Predictions of a model fitted to DFT for known or invented materials (not first-principles results).

amorphous Ge0.34Ta0.26Si0.2Ti0.2O2.13; ML-r²SCAN (remark: a learned potential made the glass); static relative permittivity: 9.8
amorphous As27Sb52Se21; ML-r²SCAN (remark: a learned potential made the glass); static relative permittivity: 34.6